β-Al1.25In0.25Ga0.5O3/β-Ga1.25Al0.75O3 heterojunction grown on β-Ga2O3(001); an ML model of a dielectric-dependent hybrid + SOC (remark: this method failed a lab check); CBM of β-Al0.75Ga1.25O3 relative to β-Al1.25In0.25Ga0.5O3: -0.03 eV
BiLu0.25In0.75O3/KNb0.75Ta0.25O3 heterojunction grown on KTaO3(001); an ML model of a dielectric-dependent hybrid + SOC (remark: this method failed a lab check); CBM of KTa0.25Nb0.75O3 relative to BiIn0.75Lu0.25O3: -1.46 eV
BiLu0.75Al0.25O3/BiAlO3 heterojunction grown on LaAl0.5Ga0.5O3(001); an ML model of a dielectric-dependent hybrid + SOC (remark: this method failed a lab check); CBM of BiAlO3 relative to BiAl0.25Lu0.75O3: -1.02 eV
Ba0.5Pb0.5Hf0.75Sn0.25O3/AgNbO3 heterojunction grown on Sr0.5Ca0.5HfO3(001); an ML model of a dielectric-dependent hybrid + SOC (remark: this method failed a lab check); CBM of AgNbO3 relative to Ba0.5Pb0.5Hf0.75Sn0.25O3: -1.70 eV